Compound	Symmetry	System	Method	Remark	Result
(0001) Ca₂RaO₃ surface	P3̄m1, No. 164	from the bulk band edges	ML-r2SCAN	-	IP 2.08 eV
amorphous SiO2/HfO2 with an oxide layer of 50% Dy and 50% Ti	-	-	ML-r2SCAN	a learned potential made the glass; this method failed a lab check; the HfO2 is largely crystalline	threshold-voltage change (ΔVTH) -0.193 V
cubic InSb(111)A/orthorhombic SnS(100)	-	-	ML-r2SCAN+rVV10	this method failed a lab check	separation work 0.40 J m⁻²
melt-quenched amorphous As₅₀Ge₂₅Te₂₅	-	-	ML-r2SCAN+rVV10	a learned potential made the glass	elastic modulus 29.7 GPa
GaMn₆MgGe₅	R3̄m, No. 166	-	ML-r2SCAN	-	shear modulus μ 74 GPa
Sn₂Be₂As₃P	C2, No. 5	substitutional C on the P site	ML-HSE06	further charges may be stable	(0/-) thermodynamic transition level above the valence band edge 0.02 eV
Si₀.₀₃₁₂₅Ge₀.₉₆₈₇₅–Si₀.₂₅Ge₀.₇₅ heterointerface grown on Si₀.₇₅Ge₀.₂₅(001)	-	-	ML-HSE06 with spin–orbit coupling	this method failed a lab check	hole barrier from Si₀.₀₃₁₂₅Ge₀.₉₆₈₇₅ into Si₀.₂₅Ge₀.₇₅ 0.23 eV
γ′-Cu₃Al(100)/rhombohedral Bi₂Te₃(0001)	-	-	ML-r2SCAN+rVV10	this method failed a lab check	separation work 0.74 J m⁻²
cubic ScN(100)/cubic PbS(100)	-	-	ML-r2SCAN+rVV10	this method failed a lab check	separation work 0.75 J m⁻²
ZrVTe₄Pd	R3̄m, No. 166	-	ML-r2SCAN	-	resistivity ρ at 300 K 146 micro-ohm cm
Cu2WO5	C2/c	at 300 K	ML-r2SCAN+U	-	lattice thermal conductivity without isotope scattering 2.69 W m-1 K-1
InCdMgAgS₄	I4̄, No. 82	neutral S vacancy defect, S-rich	ML-r2SCAN	-	defect formation energy 2.73 eV
amorphous HfSiO₄–Tl interface	-	-	ML-r2SCAN	a learned potential made the glass; this method failed a lab check	effective workfunction Φ_eff 3.98 eV
melt-quenched amorphous (Y₂O₃)₀.₅₈₈(SrO)₀.₃₁₉(La₂O₃)₀.₀₉₂	-	-	ML-r2SCAN with HSE06's shift	a learned potential made the glass; this method failed a lab check	estimated E_Tauc 4.96 eV
Ir₅RuB₄	C2/m, No. 12	-	ML-r2SCAN	-	compression modulus 318 GPa
melt-quenched amorphous La₀.₆₆Si₀.₂₈Mg₀.₀₆O₀.₈₁N₀.₅₄	-	-	ML-HSE06	a learned potential made the glass	estimated energy gap including band tails 3.50 eV